A dilute O impurity in β-Co was studied in ML-DFT-r2SCAN, where its ΔH_sol (elemental solute reference) equals 0.32 eV. Within ML-r2SCAN with hybrid band edges, a film of amorphous Zr0.7Sr0.3O1.7 on WS2 monolayer (remark: a learned potential made the glass; this method failed a lab check) is found to have a conduction-band offset (Zr0.7Sr0.3O1.7 minus WS2) of 2.71 eV. orthorhombic MgRuP in No. 62 was studied in ML-r2SCAN+rVV10, where its ΔHf equals -0.68 eV per atom. Pt3Mo/amorphous ZrO2, with 7 O/nm² at the interface was studied in ML-DFT-r2SCAN (remark: a learned potential made the glass), where its W_sep (unrelaxed) equals 2.81 J/m^2. Mn2Sb2O7 in P3121 was studied in ML-DFT-HSE06, where its estimated VBM–CBM gap equals 1.73 eV. tetragonal MgCdGe2P4 in No. 82 was studied in ML-GW (G0W0@r2SCAN), where its estimated VBM–CBM gap equals 2.18 eV. Within ML-DFT-r2SCAN, amorphous B42N21C34H3 at 2.852 g/cm³ (remark: a learned potential made the glass) is found to have a static relative permittivity εr of 10.9. Within ML-DFT-HSE06, amorphous P-Ge-Sb-Te (29 at.% Ge, 14 at.% Sb and 5 at.% Te, balance P) (remark: a learned potential made the glass) is found to have an estimated electronic gap not counting tail states of 1.48 eV. orthorhombic Al2Te5 in No. 60 was studied in ML-r2SCAN+rVV10, where its κL (avg., isotopically pure, 300 K, r2SCAN-BTE) equals 2.50 W/(m·K). the (110) monoclinic AcPtSb2 surface in No. 15 was studied in ML-r2SCAN+rVV10, where its electron work function equals 3.87 eV. Within ML-r2SCAN+rVV10, triclinic BaThGeTe in No. 2 is found to have a bulk modulus of 49.1 GPa. Within ML-r2SCAN+rVV10 with HSE06 band edges, monoclinic HfS3(001) on trigonal SrMg2As2(0001), coincidence cell 2 is found to have a valence-band offset (HfS3 minus SrMg2As2) of -1.56 eV. monoclinic Rb2WI6 in No. 12 was studied in ML-GW (G0W0@r2SCAN), where its estimated VBM–CBM gap equals 1.32 eV. the (110) cubic ZnSe surface in No. 216 was studied in ML-DFT-r2SCAN, where its IP equals 5.96 eV. Within ML-DFT-r2SCAN, monoclinic Ca8RuCu2 in No. 12 is found to have a ΔHf of 0.02 eV per atom. Within ML-DFT-r2SCAN, KLaSe4 in I-4 is found to have an ε(0) of 12.0. Pt3Fe on amorphous HfO2 with 4.5 O/nm² between them was studied in ML-DFT-r2SCAN (remark: a learned potential made the glass), where its W_sep (unrelaxed) equals 2.46 J/m^2. the interface between Be(0001) and LaAlO3(10−14) was studied in ML-r2SCAN+rVV10 (remark: this method failed a lab check), where its W_sep equals 1.18 J/m^2. Within an ML model of the study of a defect (r2SCAN, against HSE06's band edges), an interstitial lithium atom (Li_{i}) in monoclinic Cu2CdSnSe2S2 in No. 5 (remark: further charges may be stable) is found to have a defect formation energy at mid-gap under the most favorable growth conditions of 0.67 eV. Within ML-DFT-r2SCAN, the (112) surface of Y2Ni4ZnSn3 in P-4m2 is found to have an electron work function of 4.11 eV. amorphous In47Ga38W15 oxide was studied in ML-r2SCAN+rVV10 (remark: a learned potential made the glass), where its density (d) equals 6.36 g/cm³. Within ML-r2SCAN+rVV10, trigonal Te(10-10) on top of cubic TiC(100) (remark: this method failed a lab check) is found to have a W_sep of 0.69 J/m^2. Within ML-r2SCAN+rVV10, amorphous Si20.8Al11.9Na8.2O50.3N8.9 (remark: a learned potential made the glass) is found to have a density (d) of 2.56 g/cm³. Within ML-r2SCAN with HSE06 band edges, YIn on GaN(0001) (remark: this method failed a lab check) is found to have an n-type SBH of 0.97 eV.